# Approximate values from a learned model (not first-principles results)

Compound & Symmetry & Method & Estimated minimum direct band gap [eV] \\
\hline
Fr$_{2}$KVF$_{6}$ & R-3m, no. 166 & ML-HSE06 & 3.76 \\
Mn$_{3}$Tl$_{3}$CrSbO$_{12}$ & R3, no. 146 & ML-r²SCAN+U & 0.83 \\
MgZn4Se5 & P3m1 & ML-r2SCAN & 1.95 \\
BaGeWO$_{5}$ & C2/c, no. 15 & ML-r²SCAN+U & 1.11 \\